Estimates for ideal, clean interfaces

At the ML-predicted r2SCAN+rVV10 level, Cmcm VB (111)/P6_3/mmc Co (0001) shows a work of separation of 4.95 J/m².

At the ML-predicted r2SCAN+rVV10 level, Pnnm InS (010)/R-3m RbHoSe2 (11-20) shows a work of separation of 0.67 J/m².

According to ML-predicted r2SCAN+rVV10, P63/mmc Re(10-11) on I4/mmm VNi3(101) has a work of separation of 5.73 J/m².

According to ML-predicted r2SCAN+rVV10, Fm-3m Pb (100)/P2_1 HfZrO4 (001) [ferroelectric hafnia (100)] (remark: this method failed a lab check: work of separation) has a work of separation of 0.5 J/m².

According to ML-predicted r2SCAN+rVV10, Cmcm NaAlF4(010) on I-43d Bi4Si3O12(110) has a work of separation of 0.5 J/m².

At the ML-predicted r2SCAN+rVV10 level, Ba(110) on HfSi(210) (FeB structure) (remark: this method has passed no lab check, and failed one on pairs that react) shows a work of separation of 1.54 J/m².

At the ML-predicted r2SCAN+rVV10 level, Pm-3n Nb3Sn (100)/R-3m SnSb2Te4 (0001) (remark: this method failed a lab check: work of separation) shows a work of separation of 2.18 J/m².

At the ML-predicted r2SCAN+rVV10 level, P4_12_12 MgAs4 (101)/I-42m Ag2ZnSnS4 (001) shows a work of separation of 0.79 J/m².

According to ML-predicted r2SCAN+rVV10, berlinite-type GaPO4 (01−12) with a Co (0001) overlayer (remark: this method failed a lab check: a work of adhesion's change between two substrates) has a work of separation of 1.37 J/m².

At the ML-predicted r2SCAN+rVV10 level, Fm-3m LaS (100)/I4_1/amd Sn (101) shows a work of separation of 1.29 J/m².

At the ML-predicted r2SCAN+rVV10 level, Fm-3m TaC(100) on I4/mmm TiH2(112) shows a work of separation of 2.15 J/m².

At the ML-predicted r2SCAN+rVV10 level, scheelite-type CaWO4 (112) with a Rh (001) overlayer (remark: this method failed a lab check: a work of adhesion's change between two substrates) shows a work of separation of 1 J/m².